amorphous Ge0.19Si0.07Se0.74
functional: ML-r2SCAN+D3
remark: a learned potential made the glass
ΔE_form: -0.2 eV atom⁻¹

amorphous Si84Sc9V4Ta3 oxynitride with 37% N
functional: ML-DFT-r2SCAN
remark: a learned potential made the glass
ΔE_form: -2.2 eV atom⁻¹

amorphous As0.19Sb0.17S0.64
functional: ML-r2SCAN+D3
remark: a learned potential made the glass
ΔE_form: -0.1 eV atom⁻¹

amorphous Mg0.71Si0.17Ta0.12O1.35
functional: ML-DFT-r2SCAN
remark: a learned potential made the glass
ΔE_form: -2.9 eV atom⁻¹

amorphous Ge0.32Si0.22As0.13Se0.33
functional: ML-r2SCAN+D3
remark: a learned potential made the glass
ΔE_form: -0.1 eV atom⁻¹

amorphous Al0.39Si0.31Ta0.3O1.96
functional: ML-DFT-r2SCAN
remark: a learned potential made the glass
ΔE_form: -3.0 eV atom⁻¹

amorphous silicon strontium oxynitride (Sr/(Si+Sr) = 0.48, N/(N+O) = 0.17)
functional: ML-DFT-r2SCAN
remark: a learned potential made the glass
ΔE_form: -2.8 eV atom⁻¹

amorphous Si75Mg25 oxynitride with 14% N
functional: ML-DFT-r2SCAN
remark: a learned potential made the glass
ΔE_form: -2.6 eV atom⁻¹

amorphous Ge0.28Si0.19Te0.46S0.07
functional: ML-r2SCAN+D3
remark: a learned potential made the glass
ΔE_form: 0.0 eV atom⁻¹

amorphous lanthanum silicon oxynitride (Si/(La+Si) = 0.42, N/(N+O) = 0.22)
functional: ML-DFT-r2SCAN
remark: a learned potential made the glass
ΔE_form: -3.0 eV atom⁻¹

amorphous silicon magnesium oxynitride (Mg/(Si+Mg) = 0.48, N/(N+O) = 0.07)
functional: ML-DFT-r2SCAN
remark: a learned potential made the glass
ΔE_form: -2.8 eV atom⁻¹

amorphous Al0.56Ge0.34La0.1O1.67
functional: ML-DFT-r2SCAN
remark: a learned potential made the glass
ΔE_form: -2.8 eV atom⁻¹

amorphous Sr53Se47 oxynitride with 7% N
functional: ML-DFT-r2SCAN
remark: a learned potential made the glass
ΔE_form: -2.3 eV atom⁻¹

amorphous As0.66Te0.09Se0.25
functional: ML-r2SCAN+D3
remark: a learned potential made the glass
ΔE_form: 0.1 eV atom⁻¹

amorphous Ge0.03Sb0.29Se0.68
functional: ML-r2SCAN+D3
remark: a learned potential made the glass
ΔE_form: -0.1 eV atom⁻¹

amorphous Si0.31Te0.1S0.59
functional: ML-r2SCAN+D3
remark: a learned potential made the glass
ΔE_form: -0.5 eV atom⁻¹

amorphous Sb21Te11Se68
functional: ML-r2SCAN+D3
remark: a learned potential made the glass
ΔE_form: 0.0 eV atom⁻¹

amorphous Si26Ge9S65
functional: ML-r2SCAN+D3
remark: a learned potential made the glass
ΔE_form: -0.5 eV atom⁻¹

amorphous Sb19As12Se53Te16
functional: ML-r2SCAN+D3
remark: a learned potential made the glass
ΔE_form: 0.0 eV atom⁻¹

amorphous Al55La45 oxide
functional: ML-DFT-r2SCAN
remark: a learned potential made the glass
ΔE_form: -3.4 eV atom⁻¹

amorphous Ta0.53Si0.32Al0.15O2.19
functional: ML-DFT-r2SCAN
remark: a learned potential made the glass
ΔE_form: -3.0 eV atom⁻¹

amorphous As0.14Sb0.17Te0.35Se0.34
functional: ML-r2SCAN+D3
remark: a learned potential made the glass
ΔE_form: 0.0 eV atom⁻¹

amorphous Sb0.18Te0.21Se0.61
functional: ML-r2SCAN+D3
remark: a learned potential made the glass
ΔE_form: 0.0 eV atom⁻¹

amorphous Mg51Si41Ti8 oxide
functional: ML-DFT-r2SCAN
remark: a learned potential made the glass
ΔE_form: -3.0 eV atom⁻¹